Er₃Sc₂ZnGaS₁₀ (space group P1̄) was studied in ML-r2SCAN (remark: 4f levels left out), where its predicted energy band gap equals 2.06 eV.
non-crystalline Mg₂₉.₉Si₁₇.₆O₂₇.₃N₂₅.₂ was studied in ML-r2SCAN+rVV10 (remark: a learned potential made the glass), where its energy of formation ΔE_f equals -2.05 eV atom⁻¹.
Within ML-r2SCAN, the (331) surface of ThFeSb (space group Cmmm) is found to have a surface energy of 1.01 J/m2.
Within ML-r2SCAN, ZnO(0001̄) contacted by HfC is found to have an areal energy density of the interface of -3.61 J/m2.
Within ML-r2SCAN+D3, non-crystalline silicon-selenium-sulfur (35 at.% Si, 39 at.% Se and 26 at.% S) (remark: a learned potential made the glass) is found to have a per-atom formation energy of -0.46 eV atom⁻¹.
VPd2Au (space group I4/mmm) was studied in ML-LDA, where its G equals 80 GPa.
Cu2TeSe3 (space group Cc) was studied in ML-r2SCAN+rVV10, where its hole effective mass m_h* equals 0.99 m_0.
NiAs₄Au (space group Pm) was studied in ML-PBEsol, where its E_f equals -0.12 eV atom⁻¹.
Within ML-r2SCAN+rVV10, Se11O (space group C2) is found to have a G of 10.1 GPa.
Cs₂CuCl₇ (space group I4/mmm) was studied in ML-HSE06, where its predicted energy band gap equals 1.60 eV.
Within ML-r2SCAN+rVV10, YErSb₂ (space group Cmcm) is found to have a G of 40.4 GPa.
Sr-site Li (LiSr) in Sr₃Mg₂Cu₂As₄ (space group P3̄m1) was studied in ML-r2SCAN with HSE06 band edges (remark: further charges may be stable), where its acceptor level (0/−) above E_v equals 0.02 eV.
Within ML-r2SCAN, Sc2Pt on InGaAs2(110) is found to have an areal energy density of the interface of -0.54 J/m2.
Li on Sr's site in SrCuScSe2S (space group Cmcm) (in the growth that favours it most) was studied in ML-r2SCAN with HSE06 band edges (remark: further charges may be stable), where its E_form (E_F at midgap) equals 0.14 eV.
Within ML-r2SCAN+rVV10 with HSE06 band edges, P6₃/mmc La(0001) on a P6₃mc AlN(112̄0) substrate (remark: this method failed a lab check) is found to have a Φ_Bn of 2.53 eV.
Within ML-r2SCAN+rVV10, Ba₂ZnC₂ (space group Cmmm) is found to have a bulk elastic modulus of 39.8 GPa.
Within ML-r2SCAN, BaMg₂TeO₆ (space group R3) is found to have a bulk elastic modulus of 109 GPa.
Ba₂Y₂SbN (space group Imm2) was studied in ML-r2SCAN+rVV10, where its predicted energy band gap equals 0.00 eV.
amorphous SiO2/HfO2 with an oxide layer of 50% Ag and 50% Yb, at 10.9×10¹⁴ cations/cm² was studied in ML-r2SCAN (remark: a learned potential made the glass; this method failed a lab check; the HfO2 is largely crystalline), where its ΔV_th equals -0.792 V.
Within ML-r2SCAN, the AlTl/Al₂O₃ interface (remark: a learned potential made the glass) is found to have a W_sep (unrelaxed) of 0.83 J/m2.
Within an ML model of a dielectric-dependent hybrid + SOC, NaSbO3/K0.5Ag0.5NbO3 on CaZrO3(001) (remark: this method failed a lab check) is found to have a conduction-band offset (K₀.₅Ag₀.₅NbO₃ minus NaSbO₃) of 0.65 eV.
Within ML-r2SCAN+U, CoSb₂O₆ (cobalt(II) antimonate) (space group P3̄1m) is found to have an effective mass of electrons of 0.32 m_0.
The neutral Ca vacancy (VCa) in HgCa₅O₆ (space group C2/m) (at the Ca-rich extreme) was studied in ML-r2SCAN, where its E_f equals 8.36 eV.
Within ML-HSE06, Ba₃CeTh₂P₆ (space group C2/m) is found to have a predicted energy band gap of 0.93 eV.